Surrogate-model predictions

At the estimated HSE06 level, Mg on the Cd sublattice in the first coordination shell of one C atom in an interstitial position in zinc-blende CdTe shows a reaction energy gain for Mg_Cd(0) + C_i(0) → Mg_Cd–C_i(0) of 0.3 eV.

At the surrogate HSE06 level, the Sr_B substitutional defect as a nearest neighbour of In on the B sublattice in BN (F-43m) shows a fixed-charge binding energy for In_B(0) + Sr_B(-1) → In_B–Sr_B(-1) of -0.04 eV.

According to estimated HSE06, the first-neighbour pair formed by Re at a site normally held by Si and substitutional Pt on the Si site in silicon has a binding energy (positive if they attract) (Pt_Si(0) + Re_Si(+1) → Pt_Si–Re_Si(+1)) of 1.28 eV.

According to ML-HSE06, Na on Ga's site next to W on In's site in InGaZnO4 (P2/m) (an ordered alloy) has a binding energy with the Fermi level at the valence band's top of 0.33 eV.

According to estimated HSE06, Y at a site normally held by Ca in the first coordination shell of the Cl-on-F substitution in cubic CaF2 has an energy lowering upon pairing, Cl_F(0) + Y_Ca(-1) → Cl_F–Y_Ca(-1) of 0.63 eV.

According to ML-predicted HSE06, Be replacing an Al atom next to a Sb_Al substitution in wurtzite AlN has a defect-pair binding energy for Be_Al(-1) + Sb_Al(+2) → Be_Al–Sb_Al(+1) of 1.25 eV.

At the surrogate HSE06 level, the V_Si-H_i complex in α-quartz SiO2 shows a pair binding energy for a Fermi level at mid-gap of 3.93 eV.

At the ML-estimated HSE06 level, Cl on O's site next to interstitial F in beta-Ga2O3 (C2/m) shows an energy released by the reaction Cl_O(+1) + F_i(0) → Cl_O–F_i(+1) of 0.27 eV.

At the ML-HSE06 level, a Na interstitial beside a Hf atom occupying a Si site in beta-Si3N4 (P63/m) shows an energy gain upon Hf_Si(0) + Na_i(-1) → Hf_Si–Na_i(-1) of 1.7 eV.

At the ML-predicted HSE06 level, Lu occupying one Mo site immediately neighbouring the Li_Mo substitutional defect in 2H-MoS2 (P63/mmc) shows a pair binding energy for a Fermi level at mid-gap of 0.34 eV.

According to surrogate HSE06, boron at a gallium site paired with a beryllium atom occupying a gallium site in zinc-blende GaAs has a binding energy, neutral complex from neutral partners of -0.07 eV.

At the surrogate HSE06 level, a Ti_Hf substitution paired with a lithium interstitial in ferroelectric orthorhombic HfO2 shows a Fermi-level-dependent binding energy at the host's own trapped hole's level of 0.22 eV.

According to ML-estimated HSE06, F on the O sublattice as a nearest neighbour of S at a site normally held by O in sapphire (Al2O3) has a binding energy for E_F pinned at mid-gap of 0.27 eV.

According to ML-estimated HSE06, As occupying one Se site paired with an interstitial F atom at nearest-neighbour distance in zinc-blende ZnSe has a binding energy (positive if they attract) (As_Se(+1) + F_i(0) → As_Se–F_i(+1)) of 0.89 eV.

At the ML-estimated HSE06 level, P on C's site next to interstitial Li in diamond shows a fixed-charge binding energy (q = +2) of -1.1 eV.

At the surrogate HSE06 level, Ca on Hf's site next to a vacancy of Zr in HfZrO4 (Pc) (an ordered alloy) shows a defect-pair binding energy for Ca_Hf(0) + v_Zr(0) → Ca_Hf–v_Zr(0) of 1.41 eV.

According to ML-HSE06, an empty Ga lattice site next to the Sb-on-Ga substitution in wurtzite GaN has an association energy for Sb_Ga(+2) + v_Ga(-3) → Sb_Ga–v_Ga(-1) of 2.85 eV.

At the ML-predicted HSE06 level, the As_B-S_As pair in zinc-blende BAs shows a binding energy at E_F = the conduction band's bottom of 1.58 eV.

According to estimated HSE06, the Zn_Ge-C_i complex in α-Ge has a binding energy for all-neutral constituents of 1.55 eV.

According to estimated HSE06, substitutional Fe on the C site paired with O at a site normally held by C at nearest-neighbour distance in 3C-SiC (F-43m) has a binding energy with pair and constituents neutral of 1.27 eV.

At the surrogate HSE06 level, a single Li interstitial in the first coordination shell of the Te_O substitutional defect in wurtzite ZnO (P63mc) shows a complex binding energy with E_F at the conduction band's bottom of 0.27 eV.

According to estimated HSE06, the nearest-neighbour pair of C occupying one O site and one Nb atom in place of a host Sn atom in rutile SnO2 has a charge-neutral pair binding energy of 1.38 eV.

According to ML-estimated HSE06, the 1NN complex of Ag at a site normally held by Ga with an extra H atom between lattice sites in zinc-blende GaP has a binding energy for Ag_Ga(-2) + H_i(+1) → Ag_Ga–H_i(-1) of 1.56 eV.

According to surrogate HSE06, Cl at an interstitial site next to Ca at a site normally held by Be in wurtzite BeO has a binding energy (positive if they attract) (Ca_Be(0) + Cl_i(+1) → Ca_Be–Cl_i(+1)) of 0.61 eV.

At the surrogate HSE06 level, the P_Ge-Y_Ge pair in rutile GeO2 (P42/mnm) shows a defect-pair binding energy for P_Ge(+1) + Y_Ge(-1) → P_Ge–Y_Ge(0) of 0.83 eV.

At the estimated HSE06 level, a Mg_La substitution next to the oxygen vacancy in hexagonal La2O3 shows a binding energy of the pair in charge state -3 of -0.15 eV.

At the surrogate HSE06 level, the Ga_Cu-Mg_Cu pair in cuprite Cu2O shows a charge-neutral pair binding energy of -0.15 eV.

At the surrogate HSE06 level, the nearest-neighbour pair of a single O vacancy and the V_Mg defect in MgO (Fm-3m) shows a binding energy (attraction positive) for v_Mg(-2) + v_O(+1) → v_Mg–v_O(-1) of 1.29 eV.

At the estimated hybrid DFT (HSE06) level, a vacancy of W next to interstitial vanadium (V, which isn't a vacancy) in 2H-WS2 (P63/mmc) shows an E_b (positive if bound) for (V_W–vanadium_i)^- from V_W^2- + vanadium_i^+ of 3.48 eV.

At the estimated HSE06 level, substitutional F on the O site as a nearest neighbour of one Mg atom in place of a host La atom in rhombohedral LaAlO3 (R-3c) shows a defect-pair binding energy for F_O(+1) + Mg_La(-1) → F_O–Mg_La(0) of 0.39 eV.

According to estimated HSE06, one N atom in an interstitial position with one Ga atom in place of a host Ti atom as its nearest neighbour in tetragonal SrTiO3 (I4/mcm) has a binding energy for all-neutral constituents of 1.73 eV.

According to ML-estimated HSE06, a vacancy of O next to interstitial Cu in anatase TiO2 has a fixed-charge binding energy for v_O(+2) + Cu_i(+1) + 2 e⁻ → v_O–Cu_i(+1) of 0.18 eV.